compound	theory	remark	energy of formation from the elements [eV atom⁻¹]
a-Ga–In–Si–O (18.6 at.% Ga, 14.4 at.% In, 5.8 at.% Si and 61.2 at.% O)	ML-r²SCAN+rVV10	a learned potential made the glass	-2.09
amorphous Zr80Si20 oxide	ML-r²SCAN+rVV10	a learned potential made the glass	-3.51
a-Hf–Sr–Si–O (21.5 at.% Hf, 14.9 at.% Sr, 1.9 at.% Si and 61.7 at.% O)	ML-r²SCAN+rVV10	a learned potential made the glass	-3.56
a-Ta–La–B–Si–O (20.2 at.% Ta, 6 at.% La, 3.5 at.% B, 1.9 at.% Si and 68.5 at.% O)	ML-r²SCAN+rVV10	a learned potential made the glass	-3.12
amorphous Mo56Ba44 oxide	ML-r²SCAN+rVV10	a learned potential made the glass	-2.75
amorphous Zr76Y18La6 oxide	ML-r²SCAN+rVV10	a learned potential made the glass	-3.72
amorphous As61Se39	ML-r²SCAN+rVV10	a learned potential made the glass	0.03
a-In–Hf–Zr–O (28.6 at.% In, 7.2 at.% Hf, 2.3 at.% Zr and 61.9 at.% O)	ML-r²SCAN+rVV10	a learned potential made the glass	-2.32
a-In–Hf–Al–Zr–O (14 at.% In, 10.7 at.% Hf, 7.4 at.% Al, 4.8 at.% Zr and 63.1 at.% O)	ML-r²SCAN+rVV10	a learned potential made the glass	-2.92
a-Zr–Al–Ge–O (20.4 at.% Zr, 7.6 at.% Al, 6.6 at.% Ge and 65.4 at.% O)	ML-r²SCAN+rVV10	a learned potential made the glass	-3.19
amorphous Y46Si33Zr21 oxide	ML-r²SCAN+rVV10	a learned potential made the glass	-3.55
a-TiTeSe (atomic ratio Ti:Te:Se = 25:65:10)	ML-r²SCAN+rVV10	a learned potential made the glass	-0.38